{"compound": "monoclinic AuScS4", "space_group": "No. 10", "method": "ML-r²SCAN", "hole mass [m_e]": 0.68}
{"compound": "tetragonal InGe2NbO8", "space_group": "No. 119", "method": "ML-r²SCAN", "hole mass [m_e]": 2.80}
{"compound": "tetragonal SrCaCuO2I2", "space_group": "No. 139", "method": "ML-r2SCAN+U", "hole mass [m_e]": 0.62}
{"compound": "triclinic CeNi8GeO12", "space_group": "No. 2", "method": "ML-r2SCAN+U", "hole mass [m_e]": 3.3}
{"compound": "monoclinic Rb4MgBe2CdAs4", "space_group": "No. 12", "method": "ML-r2SCAN+rVV10", "hole mass [m_e]": 0.81}
{"compound": "monoclinic Cu7HgW8O32", "space_group": "No. 5", "method": "ML-r2SCAN+U", "hole mass [m_e]": 7.3}
{"compound": "monoclinic LaNpO4", "space_group": "No. 15", "method": "ML-r²SCAN", "hole mass [m_e]": 6.7}
{"compound": "orthorhombic Sr2Sb2O5", "space_group": "No. 46", "method": "ML-r2SCAN+rVV10", "hole mass [m_e]": 0.55}
{"compound": "hexagonal Ba2ScAl3Zn6O14", "space_group": "No. 186", "method": "ML-r²SCAN", "hole mass [m_e]": 4.1}
{"compound": "rhombohedral NaSr3SbO6", "space_group": "No. 167", "method": "ML-r²SCAN", "hole mass [m_e]": 4.1}
{"compound": "orthorhombic ZnBe2S3", "space_group": "No. 43", "method": "ML-HSE06 with spin-orbit coupling where it matters, averaged at 300 K, over all directions", "mean hole mass in HSE06 [mₑ]": 0.76}
{"compound": "orthorhombic CuSbTeSe", "space_group": "No. 62", "method": "ML-r2SCAN+rVV10", "hole mass [m_e]": 0.78}